Approximate values: calculated results with some random noise added.

As for LiCl(100) covered by FeP2(101), the valence band offset of FeP2 with respect to LiCl with approximate r2SCAN+rVV10 with HSE06 band edges comes out at 2.3 eV.
What does approximate r2SCAN+rVV10 with HSE06 band edges give for the valence band offset of WSe2 with respect to ZnGa2O4 of P63/mmc WSe2(0001) on Fd-3m ZnGa2O4(111)? 0.60 eV.
According to approximate r2SCAN+rVV10 with HSE06 band edges, the valence band offset of Sb2Te3 with respect to RbLaSe2 for RbLaSe2(0001) covered by Sb2Te3(0001) equals -0.3 eV.
In approximate r2SCAN+rVV10 with HSE06 band edges, the valence band offset of CuCl with respect to HfZrO4 associated with F-43m CuCl(100) on P-1 HfZrO4(001) [baddeleyite (001)] is about 2.9 eV.
Approximate r2SCAN+rVV10 with HSE06 band edges valence band offset of ZnTe with respect to HfO2 for monoclinic HfO2(10-1) covered by ZnTe(110): 2.32 eV.
The approximate r2SCAN+rVV10 with HSE06 band edges value of the valence band offset of TiO2 with respect to As2Te3 for As2Te3(001) covered by TiO2(112) (I41/amd) is -3.48 eV.
For Ge2As2Te5(0001) covered by SrF2(111), we find the approximate r2SCAN+rVV10 with HSE06 band edges valence band offset of SrF2 with respect to Ge2As2Te5 to be -4.91 eV.
In the approximate r2SCAN+rVV10 with HSE06 band edges description of Ta3N5(001) covered by Ca2Ge(011), the valence band offset of Ca2Ge with respect to Ta3N5 is about 2.09 eV.
The valence band offset of Dy2O3 with respect to CdF2 for CdF2(110) covered by Dy2O3(110) (remark: 4f levels left out), according to approximate r2SCAN+rVV10 with HSE06 band edges, is about 2.81 eV.
The short answer is that the approximate r2SCAN+rVV10 with HSE06 band edges valence band offset of PbTiO3 with respect to GaP for GaP(110) covered by tetragonal PbTiO3(100) is -0.16 eV.
What does approximate r2SCAN+rVV10 with HSE06 band edges give for the valence band offset of La2Si2O7 with respect to La2O3 of P21/c La2Si2O7(001) on P-3m1 La2O3(0001)? about -0.54 eV.
